A fitted model's guesses for known or invented materials (not calculations):

Calculations on calcium manganese zinc antimonide (Ca$_3$Mn$_2$ZnSb$_3$) (No. 1) with ML-DFT (r2SCAN) yield a shear modulus G of 29.8 GPa. With ML-HSE06 on a learned potential's paths, we obtain for Al vacancy migration in InAl$_2$ intermetallic (No. 70) (path: the easiest) an activation energy for migration of 0.45 eV. Calculations on Ca$_2$Mg$_2$Al$_{15}$ intermetallic (No. 166) with ML-r²SCAN+rVV10 yield a shear modulus G of 30.7 GPa. Calculations on a (130) slab of barium phosphide (Ba$_3$P$_4$) (No. 43) (from the bulk band edges) with ML-hybrid DFT (HSE06) yield a valence band maximum below the vacuum level of 3.37 eV. Calculations on FrFRhH6 (F-43m) with ML-DFT (r2SCAN) yield an estimated band gap of 2.77 eV. With ML-DFT (r2SCAN), we obtain for manganese aluminum titanium oxide (MnAl$_2$TiO$_6$) (No. 15) a CBM effective mass of 9.1 m0. With ML-r²SCAN+rVV10, we obtain for Tl2TcI2Br4 (C2/m) a CBM effective mass of 1.77 m0. With ML-r²SCAN+rVV10, we obtain for a film of Mg$_2$SiO$_4$(100) on TiSi$_2$(010) [Cmcm] (remark: this method failed a lab check) a work of separation per unit area of 1.56 J m⁻². With ML-DFT (r2SCAN), we obtain for ZrPt$_5$Bi$_2$ intermetallic (No. 139) a bulk modulus B$_0$ of 56 GPa. Calculations on K3AsSe12S (C2/m) with ML-DFT (r2SCAN) yield a shear modulus G of 6.6 GPa. With ML-r²SCAN+rVV10 with HSE06 band edges, we obtain for the InSb(110)/Y$_3$Al$_5$O$_{12}$(110) heterojunction a valence-band offset (InSb minus Y$_3$Al$_5$O$_{12}$) of 3.41 eV. With ML-r²SCAN+rVV10, we obtain for Ir(111) on Ta$_2$C(01$\bar{1}$2) (anti-CdI2 structure) (remark: this method failed a lab check) an interface separation energy of 4.75 J m⁻². With ML-DFT (r2SCAN), we obtain for a-Si$_{0.36}$Al$_{0.35}$Y$_{0.27}$Ti$_{0.02}$O$_{1.03}$N$_{0.44}$ (remark: a learned potential made the glass) an E$_{form}$ of -2.64 eV per atom. With ML-r²SCAN+rVV10, we obtain for Ba(110) on BaSO$_4$(001) (baryte structure) (remark: this method failed a lab check) an interface separation energy of 0.55 J m⁻². With ML-DFT (r2SCAN), we obtain for amorphous Si65Ga18Zn9Ba8 oxide (remark: a learned potential made the glass) a static dielectric constant ε$_0$ of 6.19. Calculations on K3LiNp2O6 (C2/m) with ML-r²SCAN+rVV10 yield an effective mass of a hole (m*$_h$) of 31.5 m0.